We used a machine-learned model to estimate what the named method would give for every value below; these are not calculations or measurements. Some random noise has been added.

If ML-r²SCAN+rVV10 is used for Sn(100) on ReB₂(112̄0) (rhenium diboride structure) with zirconium impurities at 9.8e14 cm⁻² between them (remark: this method has passed no lab check, and failed one on pairs that react), the resulting work of separation is about 3.1 J/m^2.
For the relaxed work of separation (impurity left on the energetically preferred surface) for a layer of RuAl(110) on a substrate of Re-terminated ReB₂(0001) (rhenium diboride structure) with sulfur at a dose of 4.9e14 cm^-2 sandwiched between them (remark: not checked against measurements), the ML-r2SCAN meta-GGA value is about 1.6 J/m^2.
For LiYF₄(101) (scheelite structure) covered first with 2.2 oxygen atoms per square nanometre and then with Ta(110) (remark: not checked against measurements), the ML-r2SCAN meta-GGA relaxed work of separation (impurity left on the energetically preferred surface) is about 0.4 J/m^2.
In the ML-r²SCAN+rVV10 description of the Cu(111)/B-terminated MgB₂(101̄4) (aluminium diboride structure) boundary decorated with 6.8 carbon atoms per square nanometre (remark: this method has passed no lab check, and failed one on pairs that react), the interfacial work of separation (both surfaces relaxed, impurity retained by the one that binds it more strongly) is 1.46 J/m^2.
Next is Ir(001)/ZrO₂(1̄11) (baddeleyite structure) with 2.3 atoms/nm² of chromium between film and substrate (remark: not checked against measurements), where ML-r2SCAN meta-GGA puts the work of adhesion (energy per area to part the interface into relaxed surfaces, leaving the impurity where the energy is lower) at 1.2 J/m^2.
Based on ML-r2SCAN meta-GGA, the relaxed separation energy per unit area for the Zr(0001)-on-Ti-terminated TiB₂(0001) (aluminium diboride structure) interface carrying titanium at a coverage of 1.08 ML (remark: not checked against measurements) is estimated at 3.6 J/m^2.
This section concerns BaF₂(111) (fluorite structure) coated with Ni(111), with 4.6e14 atoms/cm² of fluorine at the boundary (remark: not checked against measurements), whose film-substrate work of separation (including relaxation, with the impurity remaining on the surface where it is more stable) in ML-r2SCAN meta-GGA is 0.6 J/m^2.
With the ML-r2SCAN meta-GGA functional, the film-substrate work of separation (including relaxation, with the impurity remaining on the surface where it is more stable) for Sn(100) on WB(110) (α-MoB structure) with 0.58 ML of chlorine between them (remark: not checked against measurements) works out to 0.01 J/m^2.
Within the ML-r²SCAN+rVV10 approximation, the work of separation (relaxed, with the impurity staying on whichever surface gives the lower energy) for W(110) on NbN(110) (rock salt structure) with chromium at 0.58 monolayer coverage between them (remark: this method has passed no lab check, and failed one on pairs that react) takes the value 5.5 J/m^2.
This section concerns the Ru(0001)/Pd-terminated PdCoO₂(0001) (delafossite structure) stack with oxygen at 4.2 atoms per nm² between the layers (remark: not checked against measurements), whose interfacial work of separation (both surfaces relaxed, impurity retained by the one that binds it more strongly) in ML-r2SCAN meta-GGA is 3.1 J/m^2.
Using ML-r²SCAN+rVV10, we find that the relaxed work of separation for Bi(0001) in contact with Al₂O₃(0001) (corundum structure) across an interface containing 9.5e14 atoms/cm² of fluorine (remark: this method failed a lab check: a work of adhesion's change between two substrates) is 1.7 J/m^2.
We report the ML-r²SCAN+rVV10 relaxed separation work for the Co(0001)/Ta-terminated TaN(101̄1) (tungsten carbide structure) stack with an amount of hydrogen equivalent to 0.20 ML between the layers (remark: this method has passed no lab check, and failed one on pairs that react) as 3.9 J/m^2.
Property: relaxed work of adhesion; system: CoAl(110) on Co-terminated CoSi(111) (FeSi structure) with oxygen at a dose of 9.8e14 cm^-2 between them (remark: this method has passed no lab check, and failed one on pairs that react); ML-r²SCAN+rVV10 value: 1.4 J/m^2.
